Estimated by a model fitted to DFT

wurtzite BeO, -1 state of interstitially diffusing Br by ML-estimated r2SCAN → migration barrier 1.99 eV
ZnSe in F-43m, Si_i in the +4 charge state, zinc-blende by surrogate HSE06 → migration barrier 1.52 eV
Sc2O3, interstitial Cu atoms, q = 0, bixbyite by ML-HSE06 → migration enthalpy 0.76 eV
SrTiO3 in I4/mcm, H migration by the interstitial mechanism, tetragonal, charge -1 by ML-predicted HSE06 → hopping barrier for long-range diffusion 0.8 eV
GaAs in F-43m, Ni(Ga) diffusing via V(Ga) with charge 0, zinc-blende by ML-r2SCAN → long-range migration barrier 2.36 eV
YF3, -1 state of interstitial Sb, orthorhombic by surrogate HSE06 → hopping barrier for long-range diffusion 0.67 eV
HfO2, N_O–V_O pair with charge -1, polar orthorhombic by ML-predicted HSE06 → migration barrier 2.99 eV
SiC in P63mc, interstitial N atoms, q = -3, 4H by ML-estimated HSE06 → long-range migration barrier 2.55 eV
SiO2 in P3221, migration of interstitial fluorine, α-quartz, charge +1 by ML-predicted r2SCAN → migration enthalpy 1.45 eV
zinc-blende CdTe, Si(i)^0 by ML-r2SCAN → migration barrier 0.57 eV
InP, +1 state of Ti atom at an interstitial site, zinc-blende by ML-predicted r2SCAN → rate-limiting migration barrier 1.32 eV
wurtzite AlN, As(i) with charge +3 by ML-predicted r2SCAN → energy barrier for diffusion (excluding formation) 1.7 eV
MgO in Fm-3m, La(Mg) diffusing via V(Mg) carrying total charge -1, rock-salt by surrogate r2SCAN → migration barrier 3.1 eV
ZnS in F-43m, vacancy-mediated As diffusion, zinc-blende, on S's site, paired with a vacancy of S, charge -1 by ML-predicted r2SCAN → rate-limiting migration barrier 2.6 eV
Al2O3 in C2/m, -1 state of vacancy-assisted P on O sites (with V_O), θ-phase by surrogate HSE06 → diffusion barrier 4.5 eV
WSe2 in P63/mmc, mobile interstitial Ru [0], bulk 2H by ML-predicted r2SCAN → migration enthalpy 1.47 eV